Estimates, from a fitted model

Each compound, then its ML-estimated E_g [electron volts]
Ca₂Sb₃ is 0.79
K3As2GaF12 is 5.61
Ho₁.₈₂Co₀.₁₈O₃ is 3.68
K0.3Na0.7F is 10.69
Eu₀.₃Ge₀.₇Se is 1.43
NiI₀.₄Br₁.₆ is 2.58
Eu2ScGaS5 (Cmc21) is 1.84
TlSmBa₂Te₅ is 1.03